These calculated values have been blurred a little, so none is exact.

Here the binding energy (positive if they attract) (between neutral defects) for the Fe_{Ga}–S_{N} complex in GaN is given by approximate HSE as about 1.01 eV.
We consider Pt-doped Ir at 450 K, for which the approximate r²SCAN segregation energy at the deepest site is -0.55 eV.
For the metastable transition level above valence band (-1/-2) for Ba on Hf's site next to Si on Hf's site in monoclinic HfO2 (P21/c), the approximate r²SCAN value is about 1.29 eV.
Checked the approximate r²SCAN+rVV10 with HSE06 band edges electron barrier for a NiAl (110)/BN (0001) (layered boron nitride structure) stack and got 3.8 eV.
System: WS2 on ZrNI; functional: approximate r²SCAN+rVV10 with HSE06 band edges; electron barrier from the lower sheet into the upper: 1.01 eV.
In the case of the Fe_{Ga}–N_{O} complex in beta-Ga₂O₃ (remark: Fe_Ga–N_O(+2) has rearranged away from the named sites; the host may rearrange around Fe_Ga–N_O(+2)), the binding energy (positive if they attract) (Fe_Ga(0) + N_O(+2) → Fe_Ga–N_O(+2)) from approximate PBE0 is 0.05 eV.
For reference, the approximate HSE binding energy (positive if they attract) (between neutral defects) for Ca on Zr's site next to N on O's site in monoclinic ZrO2 (P21/c) (remark: the host may rearrange around Ca_Zr–N_O(0); the host may rearrange around Ca_Zr(0)) is about 2.85 eV.
Here the binding energy (positive if they attract) (Fermi level at the valence band's top) for the Li_{Mg}–Sc_{Mg} complex in MgO is given by approximate HSE as 0.06 eV.
We report the approximate HSE binding energy (positive if they attract) (between neutral defects) for the C_{P}–P_{In} complex in InP as 2.21 eV.
Method: approximate r²SCAN+rVV10; property: work of separation; structure: Fm-3m SrTe(100) on P63mc MgTe(10-10); value: about 0.54 J/m².
For the P dopant occupying Si site 4 in plane 1 of an amorphous Ni₀.₅₀Si₀.₅₀ contact to Si (1 Ni and 4 Si nearest neighbors, sample 3), the approximate r²SCAN (Ansatz, on VASP's structure) segregation energy from the bulk is about -0.7 eV.
